Estimates from a network trained on simulations for real and hypothetical materials.

ML-r²SCAN run on Hf6AuN2 [P-31m], (10-11) surface plane finished: E_vac − E_F = 3.47 eV
ML-HSE06, on the structure from r²SCAN run on Sr3Mn3Nb3Tl3MoO21 [P2_1/m] finished: electronic dielectric constant = 5.36
ML-r²SCAN+rVV10 with HSE06 band edges run on Pm-3m CsPbBr3(110) on I-42d AgAlSe2(101) finished: valence band discontinuity ΔE_v (positive if higher in CsPbBr3) = 0.35 eV
ML-r²SCAN run on Mo3Yb on amorphous Al2O3 with 4.5 O/nm² between them (remark: a learned potential made the glass) finished: unrelaxed work of separation = 2.72 J m⁻²
ML-r²SCAN+rVV10 run on arsenic (As) [R-3m], dilute Al solute finished: heat of solution ΔH_sol from the pure element = 0.10 eV
ML-r²SCAN+rVV10 run on GeO2(110) [P4_2/mnm]/Au(100) [Fm-3m] (remark: this method failed a lab check) finished: work of separation per unit area = 0.87 J m⁻²
ML-r²SCAN run on Fe3Si/Si(001) Schottky contact, with interfacial Au finished: interfacial energy σ = 1.94 J m⁻²
an ML model of the study of adsorption in HSE06 (starting from r²SCAN's structures) run on MnAl2Si [P4_2/mnm], (001) surface plane finished: adsorption energy E_ads of S at the HSE06 level = -2.12 eV
ML-r²SCAN+U run on AlV2O2(BO3) [Pbam] finished: effective mass (holes) = 9.4 m0
ML-r²SCAN+rVV10 with HSE06 band edges run on I4/mcm SrS2(112) on Cmc21 Bi2SiO5(100) finished: valence band discontinuity ΔE_v (positive if higher in SrS2) = 2.51 eV
ML-r²SCAN run on Ca12Al14O33 [P1] finished: modulus of rigidity = 46.5 GPa
ML-HSE run on titanium(IV) phosphide (Ti3P4) [I-43d] finished: estimated electronic band gap = 0.00 eV
ML-r²SCAN+rVV10 with HSE06 band edges run on 1L-GeSe/Td-WTe2 (remark: this method failed a lab check) finished: Schottky barrier Φ_n = 1.45 eV
ML-DD-RSH-CAM run on BaMg2As2 [P-3m1], arsenic vacancy (remark: further charges may be stable) finished: charge-state transition level (+/0) referenced to the VBM = 1.86 eV
ML-r²SCAN+rVV10 run on Hf14H28Cu3N6O20P4 [P-1], neutral nitrogen vacancy, in the nitrogen-rich limit finished: E_form = 2.30 eV
an ML model of a learned potential run on amorphous As91Ti9 oxide finished: density (d) = 3.57 g/cm^3
ML-r²SCAN+rVV10 run on a-Ta0.39Sb0.19Se0.24S0.18 (remark: a learned potential made the glass) finished: energy of formation = -0.51 eV atom⁻¹
ML-r²SCAN+rVV10 run on Te5Co8 [F-43m], (110) surface plane finished: surface formation energy = 0.72 J m⁻²
ML-r²SCAN run on a-SiO2/a-HfO2 (oxide layer: 50% Li + 50% U) (remark: a learned potential made the glass; this method failed a lab check; the HfO2 is largely crystalline) finished: gate threshold voltage shift = -0.594 V
ML-r²SCAN run on Nb12RhAl3 [Fm-3], (211) surface finished: E_vac − E_F = 3.94 eV
ML-r²SCAN+rVV10 run on MgHgInTe3 [Cm] finished: B_0 = 36.6 GPa
ML-r²SCAN+rVV10 with HSE06 band edges run on P63/mmc Cr2AlC(0001) on Pnma Mg2SiO4(100) (remark: this method failed a lab check) finished: Schottky barrier Φ_n = 2.25 eV
ML-r²SCAN run on BeNiSe2 [P4_2/mmc], (114) surface plane finished: valence band maximum below the vacuum level = 5.66 eV
ML-r²SCAN run on TlAgO(SeO4) [C2/c] finished: effective mass (holes) = 4.0 m0
ML-r²SCAN+rVV10 with HSE06 band edges run on Fr2Hg3Ge2S8 [P-1], fluorine replacing sulfur, under the most favorable growth conditions for the defect (remark: further charges may be stable) finished: defect formation enthalpy with the Fermi energy at midgap = 0.69 eV
ML-r²SCAN run on amorphous SiO2/HfO2 with an oxide layer of 50% Ac and 50% Ra (remark: a learned potential made the glass; this method failed a lab check; the HfO2 is largely crystalline) finished: gate threshold voltage shift = -0.861 V
ML-HSE run on Sr2HfGeN4 [P2/m] finished: electronic dielectric constant = 6.82
ML-HSE06 + SOC run on SiGe (Ge fraction 0.625)/SiGe (Ge fraction 0.96875) interface, pseudomorphic on GaAs(110) (remark: this method failed a lab check) finished: valence band discontinuity ΔE_v (positive if higher in Si0.375Ge0.625) = -0.23 eV
ML-r²SCAN+rVV10 run on Y2GePdO7 [Pm], (210) surface plane finished: valence band maximum below the vacuum level = 6.05 eV
ML-RPBE run on MgSn(LaO3)2 [R-3], (3-2-12) surface plane finished: E_ad of H using RPBE = -0.22 eV
ML-r²SCAN run on largely disordered LuTi on amorphous HfO2 with 7 O/nm² between them (remark: a learned potential made the glass) finished: unrelaxed work of separation = 3.87 J m⁻²
ML-r²SCAN run on Sc2V3Ru [P63/mmc] finished: plasma energy ħω_p = 2.61 eV